About these data: all values are estimated by a machine-learned model of the named method and are neither calculated nor measured. Some random noise has been added.

For the relaxed work of separation for Cu(111) bonded to MoO2(010) (tugarinovite type) with 2.5 atoms of C per square nanometre in between (remark: this method has passed no lab check, and failed one on pairs that react), the ML-estimated r²SCAN+rVV10 value is about 1.67 J/m2.
If ML-estimated r²SCAN+rVV10 is used for the W(110)-on-NbB(010) (CrB type) interface carrying F at 1/2 monolayer coverage (remark: this method has passed no lab check, and failed one on pairs that react), the resulting relaxed separation energy per unit area is about 1.6 J/m2.
Entry for the In(101)/V-ended VB2(0001) (aluminium diboride type) interface after the addition of 7.2e14 atoms/cm² of O (remark: this method has passed no lab check, and failed one on pairs that react): ML-estimated r²SCAN+rVV10 relaxed interfacial work of separation = about 1.4 J/m2.
For Pt(001) bonded to RuO2(110) (rutile type) with an amount of Cl equivalent to 0.85 ML in between (remark: not checked against measurements), the work of adhesion (energy per area to part the interface into relaxed surfaces, leaving the impurity where the energy is lower) at the ML-estimated r²SCAN level of theory is 1.13 J/m2.
Going by ML-estimated r²SCAN+rVV10, the separation energy per unit area (after relaxation, impurity kept on the side that minimizes the energy) for a film of TiAl(101) on HfO2(111) (baddeleyite structure) with 5.1 atoms of Cl per square nanometre at the interface (remark: this method failed a lab check: a work of adhesion's change between two substrates) should be 0.3 J/m2.
In this work, the separation energy per unit area (after relaxation, impurity kept on the side that minimizes the energy) for a layer of TiN(001) on a substrate of TaN(11-20) (ε-TaN structure) with 11.5 atoms of B per square nanometre sandwiched between them (remark: not checked against measurements) at the ML-estimated r²SCAN level is 1.6 J/m2.
Going by ML-estimated r²SCAN+rVV10, the work of separation (relaxed separated slabs minus the joined interface, per unit area, with the impurity on its preferred side) for B-ended NbB2(0001) (aluminium diboride type) coated with Os(0001), with a sheet density of 6.9e14 B atoms per cm² at the boundary (remark: this method has passed no lab check, and failed one on pairs that react) should be 3.6 J/m2.
Evaluating the work of adhesion (energy per area to part the interface into relaxed surfaces, leaving the impurity where the energy is lower) for VB(101) (CrB type) covered first with an amount of Mg equivalent to 1.75 ML and then with La(111) (remark: this method has passed no lab check, and failed one on pairs that react) with ML-estimated r²SCAN+rVV10 gives 1.8 J/m2.
Turning to Cr(110) on Ti-ended Ti5Si3(0001) (Mn5Si3 type) with N at a coverage of 2/3 ML between them (remark: not checked against measurements), the ML-estimated r²SCAN interfacial work of separation (both surfaces relaxed, impurity retained by the one that binds it more strongly) amounts to 3.4 J/m2.
Result for W(110) bonded to Sc2O3(110) (bixbyite type) with N at 8.8 atoms per nm² in between (remark: not checked against measurements), ML-estimated r²SCAN level, film-substrate work of separation (including relaxation, with the impurity remaining on the surface where it is more stable): 0.8 J/m2.
The ML-estimated r²SCAN prediction for the relaxed work of separation (cost per unit area of detaching the film, with the impurity on the more favourable face) of Rh(001) bonded to MoN(10-11) (δ-MoN type) with O at 0.75 monolayer coverage in between (remark: not checked against measurements) is 1.47 J/m2.
The ML-estimated r²SCAN data give the interfacial work of separation for Hf-ended HfB2(0001) (aluminium diboride type) coated with Zr(0001), with 3.4e14 Zr atoms per square centimetre at the boundary (remark: not checked against measurements) as 3.7 J/m2.
Method: ML-estimated r²SCAN; property: work of separation; structure: Ta(110) deposited over 6.7e14 atoms/cm² of H on C-ended Ti3AlC(111) (antiperovskite type) (remark: not checked against measurements); value: 4.3 J/m2.
Using ML-estimated r²SCAN+rVV10, we find that the relaxed separation work for Ag(001)/Si-ended V3Si(111) (A15 type) with 10.6 atoms/nm² of O between film and substrate (remark: this method has passed no lab check, and failed one on pairs that react) is 0.9 J/m2.
